Predictions of a model fitted to DFT for possibly hypothetical materials (not calculations).

ML-r2SCAN meta-GGA gives BaNa4Sr3Ta4Se16 [P21/m] a shear modulus of 11.1 GPa.
ML-r2SCAN+rVV10 gives N5 Ti1 V1 Zn3 [P2_1] a shear modulus of 64 GPa.
ML-r2SCAN+rVV10 gives MgThN2 [R-3m] a shear modulus of 52 GPa.
ML-r2SCAN meta-GGA predicts that N1 Ti2 Zn1 [Cmcm] has a shear modulus of 106 GPa.
ML-r2SCAN meta-GGA gives Ag5 F6 Na1 [C2/m] a shear modulus of 11.8 GPa.
ML-r2SCAN meta-GGA predicts that I1 Pd4 Pt1 Zn1 [P4/mmm] has a shear modulus of 33.3 GPa.
ML-r2SCAN meta-GGA predicts that Sc7 Se19 Y7 [P2/m] has a shear modulus of 36.4 GPa.
ML-r2SCAN meta-GGA predicts that La3 Ni4 Pt3 Sn1 [I4/m] has a shear modulus of 28.0 GPa.
ML-r2SCAN meta-GGA gives Ca2 Co1 Pt3 Si4 [P-4m2] a shear modulus of 54 GPa.
ML-r2SCAN+rVV10 gives Ca4 Hg1 O5 [I4/m] a shear modulus of 66 GPa.
ML-r2SCAN+rVV10 predicts that Ca1 K4 S12 Y6 [C2/m] has a shear modulus of 30.7 GPa.
ML-r2SCAN meta-GGA predicts that Co24 Ge7 Si12 Ti18 Zn3 [Pmmn] has a shear modulus of 112 GPa.
ML-r2SCAN+U gives sodium trioxovanadate(V) (NaVO3) [P-1] a shear modulus of 18.3 GPa.
ML-r2SCAN meta-GGA gives Au1 Np1 O1 Sb1 [P4/nmm] a shear modulus of 33.1 GPa.
ML-r2SCAN+rVV10 predicts that arsenic dioxide (AsO2) [P2_1/m] has a shear modulus of 27.8 GPa.
ML-r2SCAN meta-GGA predicts that N2 Nb1 Ni1 [I4_1/amd] has a shear modulus of 107 GPa.